Surrogate-model predictions

Within ML-HSE06, the F_O-Sb_Si complex in quartz (SiO2) (space group P3221) is found to have a binding energy for F_O(+1) + Sb_Si(-1) → F_O–Sb_Si(0) of 3.85 eV.
Within ML-HSE06, F on O's site next to interstitial Be in rock-salt MgO is found to have a pair binding energy at total charge +1 of 0.68 eV.
The As_O substitutional defect in the first coordination shell of substitutional Ti on the Hf site in monoclinic HfO2 (space group P21/c) was studied in estimated HSE06, where its binding energy for As_O(+1) + Ti_Hf(0) → As_O–Ti_Hf(+1) equals 0.97 eV.
A complex of Sn substituting for In and a Te_O substitution in crystalline InGaZnO4, with Ga and Zn ordered in rows was studied in ML-predicted HSE06, where its binding energy with pair and constituents neutral equals -0.04 eV.
Li at a site normally held by In directly beside a single N atom replacing O in bixbyite In2O3 was studied in ML-estimated HSE06, where its binding energy of the +4 complex equals 4.08 eV.
Be on Ga's site next to F on P's site in zinc-blende GaP (space group F-43m) was studied in estimated HSE06, where its binding energy for all-neutral constituents equals 2.05 eV.
Within surrogate HSE06, an interstitial Mn atom paired with the Zr-on-Zn substitution at nearest-neighbour distance in ZnTe (space group F-43m) (remark: shallow levels aren't counted) is found to have a ε(+1/0) above the valence band maximum of 1.57 eV.
Within surrogate HSE06, a complex of a Cl_Si substitution and Pd on the Si site in silicon is found to have a pair binding energy at total charge 0 of 2 eV.
Within ML-predicted HSE06, the In_Al-Na_Al pair in rhombohedral LaAlO3 is found to have a neutral binding energy of 0.09 eV.
Within surrogate HSE06, Cd on Zr's site next to Y on Zr's site in Hf0.5Zr0.5O2 in hafnia's polar orthorhombic form, with Hf and Zr in alternate (001) planes is found to have a binding energy (positive if they attract) (Cd_Zr(+1) + Y_Zr(0) → Cd_Zr–Y_Zr(+1)) of 0.66 eV.
A Co_i interstitial beside Ge in place of one Ga atom in β-Ga2O3 was studied in estimated HSE06 (remark: shallow levels aren't counted), where its +2/0 charge-state transition energy above the VBM equals 4.04 eV.
The +5 state of Bi_i in ZrO2 (monoclinic) was studied in ML-predicted HSE06, where its migration enthalpy equals 2.27 eV.
Mg on Zr's site next to Y on Zr's site in zircon, ZrSiO4 was studied in ML-estimated HSE06 (remark: shallow levels aren't counted), where its position of the +1/0 level above the VBM equals 0.27 eV.
C occupying one As site immediately neighbouring La on the B sublattice in cubic BAs was studied in ML-predicted HSE06, where its binding energy (attraction positive) for C_As(-1) + La_B(0) + h⁺ → C_As–La_B(0) equals 1.19 eV.
Within surrogate HSE06, the C vacancy next to a Fe interstitial in 4H-SiC is found to have a pair binding energy at total charge +2 of 1.65 eV.
I on O moving with a neighbouring V_O in charge state +3 in BeO (space group P63mc) (wurtzite) was studied in ML-estimated r2SCAN, where its energy barrier for diffusion (excluding formation) equals 3.36 eV.
Within ML-HSE06, a nearest-neighbor pair of Hf in place of one Ce atom and a Be atom occupying a Ce site in fluorite CeO2 is found to have a charge-conserving binding energy for Be_Ce(0) + Hf_Ce(0) → Be_Ce–Hf_Ce(0) of 0.46 eV.
The Se_F-V_F pair, q = 0 in YF3 (space group Pnma) (orthorhombic) was studied in ML-estimated r2SCAN, where its diffusion barrier equals 1.47 eV.
Within estimated HSE06, C substituting for N paired with substitutional Se on the N sublattice in c-BN is found to have an equilibrium binding energy at the valence band's top of -0.09 eV.
Within ML-predicted HSE06, substitutional Mn on the Ga sublattice next to Te in place of one As atom in zinc-blende GaAs is found to have a charge-conserving binding energy for Mn_Ga(-1) + Te_As(+1) → Mn_Ga–Te_As(0) of 0.59 eV.
Within ML-predicted HSE06, the Be-on-Sr substitution in the first coordination shell of a single Sr vacancy in tetragonal SrTiO3 is found to have a binding energy at E_F = the conduction band's bottom of 0.06 eV.
Within surrogate HSE06, the Ca_Sn-Ta_Sn complex in rutile SnO2 (remark: shallow levels aren't counted) is found to have a transition level below conduction band (+1/0) of 2.38 eV.
Within ML-HSE06, interstitial Ni beside a Be interstitial in zinc-blende InP (space group F-43m) is found to have a binding energy of the +2 complex of 0.24 eV.
Nb on W's site next to P on W's site in 2H-WS2 (space group P63/mmc) was studied in estimated HSE06 (remark: shallow levels aren't counted), where its position of the 0/-1 level above the VBM equals 0.1 eV.
As on C's site next to interstitial K in diamond was studied in ML-estimated HSE06 (remark: shallow levels aren't counted), where its energy of the +2/+1 transition below the conduction band bottom equals 1.78 eV.
Within ML-predicted HSE06, the F_O-Fe_Zn complex in wurtzite ZnO (space group P63mc) is found to have a binding energy with pair and constituents neutral of 0.08 eV.
The Cl_O-Zr_La pair in hexagonal La2O3 (space group P-3m1) was studied in estimated HSE06, where its complex binding energy for total charge 0 equals 0.78 eV.
Within ML-estimated HSE06, a Be atom occupying a Hf site next to Ti on the Hf site in hafnon, HfSiO4 is found to have a fixed-charge binding energy (q = -3) of -0.46 eV.
Within surrogate HSE06, a C atom occupying an O site paired with N in place of one O atom in cubic Y2O3 (space group Ia-3) is found to have a neutral-state association energy of 2.51 eV.
A vacant nitrogen site beside manganese substituting for aluminum in wurtzite AlN (space group P63mc) was studied in surrogate HSE06 (remark: shallow levels aren't counted), where its +3/+2 level, VBM-referenced equals 0.49 eV.
As occupying one Zn site immediately neighbouring one P atom in place of a host S atom in zinc-blende ZnS (space group F-43m) was studied in ML-HSE06 (remark: shallow levels aren't counted), where its 0/-2 ionization level above the VBM equals 2.83 eV.
Within ML-estimated HSE06, the nearest-neighbour pair of Br substituting for N and the Ga interstitial in wurtzite GaN (remark: shallow levels aren't counted) is found to have a transition level above valence band (+3/+1) of 2.22 eV.